Estimates for ideal, clean interfaces

formula  theory  remark  W_sep [J/m2]
P6̄2m TaN(101̄0) on an I4/mcm Zr₂Si(211) substrate  ML-predicted r2SCAN+rVV10  -  4.3
Cmcm ZrSi2(001) on Fd-3m Bi2Ir2O7(100)  ML-predicted r2SCAN+rVV10  -  2.5
Im3̄m Li(110) on a Fm3̄m Rb₂PtCl₆(110) substrate  ML-predicted r2SCAN+rVV10  this method failed a lab check: work of separation  1.8
Fm3̄m Ir(100) on a P4̄m2 CdZnTe₂(001) [zincblende (100)] substrate  ML-predicted r2SCAN+rVV10  this method failed a lab check: work of separation  2.4
Fm3̄m Al(111) on an I4/mmm TiGa₃(101) substrate  ML-predicted r2SCAN+rVV10  -  2.4
P3₂21 SiO₂(011̄1) on a Fm3̄m Rb₂O(100) substrate  ML-predicted r2SCAN+rVV10  -  0.9
P63/mmc Cd(10-10) on Pnma GeSe(100)  ML-predicted r2SCAN+rVV10  this method failed a lab check: work of separation  0.6
I4̄2d CdSnAs₂(101) on an I4̄2d AgGaTe₂(101) substrate  ML-predicted r2SCAN+rVV10  -  0.7
Pnma SrCaGe(001) on a P3̄m1 Hf₂N₂S(0001) substrate  ML-predicted r2SCAN+rVV10  -  1
I4₁md NbP(101) on a P3̄m1 Pd₃P₂S₈(0001) substrate  ML-predicted r2SCAN+rVV10  this method failed a lab check: work of separation  1.7
P4/mmm BaNb₇O₉(001) on a Fm3̄m ScAs(100) substrate  ML-predicted r2SCAN+rVV10  -  1
R3̄m CuInO₂(011̄2) on an I4₁/amd TbPO₄(100) substrate  ML-predicted r2SCAN+rVV10  -  1.2
I4̄ Ti₃Ge(110) on a Pm3̄m YAg(111) substrate  ML-predicted r2SCAN+rVV10  -  2.4
CuPd(110) on MgSiN₂(100)  ML-predicted r2SCAN+rVV10  this method failed its lab check  2.1
Fm3̄m Ag(111) on a P6̄m2 WC(101̄1) substrate  ML-predicted r2SCAN+rVV10  -  2.7
Fm3̄m YP(100) on a Pm3̄m NbRh₃(100) substrate  ML-predicted r2SCAN+rVV10  -  3.6
P6₃/mmc Os(0001) on an I4̄2d CdSiAs₂(110) substrate  ML-predicted r2SCAN+rVV10  this method failed a lab check: work of separation  2.8
Im-3m W(110) on Fm-3m Al(110)  ML-predicted r2SCAN+rVV10  -  4.2
R3̄m Bi(011̄2) on a Pm3̄m BaSnO₃(100) substrate  ML-predicted r2SCAN+rVV10  this method failed a lab check: work of separation  0.7
I4/m Ta4N5(001) on P4/mbm Nb3Si2(100)  ML-predicted r2SCAN+rVV10  -  3.6
Fm3̄m Ir(110) on a Pnma Co₂Si(101) substrate  ML-predicted r2SCAN+rVV10  -  5.7
Pna21 CdP2(100) on Pna21 MgGeN2(010)  ML-predicted r2SCAN+rVV10  -  1.4
Pb(001) on MoO₂(100)  ML-predicted r2SCAN+rVV10  this method has passed no lab check, and failed one on pairs that react  0.7
R3̄m Th₃N₄(011̄5) on a Fm3̄m YN(100) substrate  ML-predicted r2SCAN+rVV10  -  0.8
P4/mbm Hf₃Si₂(110) on a Fm3̄m BaTe(100) substrate  ML-predicted r2SCAN+rVV10  this method failed a lab check: work of separation  1.2
R3̄m B(011̄2) on an I4/mmm SrO₂(001) substrate  ML-predicted r2SCAN+rVV10  -  4.5
Ibam Ba2ZnBi2(010) on Fm-3m RbCl(100)  ML-predicted r2SCAN+rVV10  -  0.3
P4₁32 Nb₃Al₂C(110) on a P4̄m2 InGaP₂(100) [zincblende (110)] substrate  ML-predicted r2SCAN+rVV10  this method failed a lab check: work of separation  2.1
R3̄m Ge₄As₂Te₇(0001) on a P6₃mc CdSe(101̄0) substrate  ML-predicted r2SCAN+rVV10  -  0.4
P4₂/mnm RuO₂(100) on a Fm3̄m LaSe(100) substrate  ML-predicted r2SCAN+rVV10  -  3.1
P6̄m2 WC(112̄0) on a C2/c BiO₂(100) substrate  ML-predicted r2SCAN+rVV10  this method failed a lab check: work of separation  3.9
I4̄2m Zr₃GeO₈(001) on a Fm3̄m SrF₂(111) substrate  ML-predicted r2SCAN+rVV10  -  1.1